Approximate values from a learned model:

Task: estimate the ML-r²SCAN result for YRhPtGa₂ in P4/nmm.
Answer: plasma energy ħω_p 4.39 eV

Q: What does ML-r²SCAN give for YCr₉Ga₇Ge₆ in P6̄m2?
A: The plasma energy ħω_p is 1.86 eV.

Task: estimate the ML-r²SCAN+U+rVV10 result for Na₃Mn₂₁FeCo₂O₄₀ in Im3̄.
Answer: plasma energy ħω_p 2.13 eV

Q: What does ML-r²SCAN give for Sc₃Fe₂Zn in P4/mmm?
A: The plasma energy ħω_p is 4.38 eV.

Task: estimate the ML-r²SCAN result for Pd3HfPt12 in P4/mmm.
Answer: plasma energy ħω_p 5.02 eV

Task: estimate the ML-r²SCAN result for BaPdZn in P3̄.
Answer: plasma energy ħω_p 3.22 eV

Task: estimate the ML-r²SCAN result for V3Mo3Ru in P21/m.
Answer: plasma energy ħω_p 5.07 eV

Task: estimate the ML-r²SCAN+rVV10 result for Ba₄AuIn in P4/mmm.
Answer: plasma energy ħω_p 2.72 eV

Q: What does ML-r²SCAN+U give for Ca₂NiCoO₆ in I4/m?
A: The plasma energy ħω_p is 2.30 eV.

Q: What does ML-r²SCAN give for Sc₉In₉Pd₄Rh₆Au in C2/m?
A: The plasma energy ħω_p is 2.90 eV.

Task: estimate the ML-r²SCAN result for Ta₆B₄C₅ in Cmmm.
Answer: plasma energy ħω_p 4.50 eV

Q: What does ML-r²SCAN give for Sr₂MnRh₃Sb₄ in P4̄m2?
A: The plasma energy ħω_p is 3.29 eV.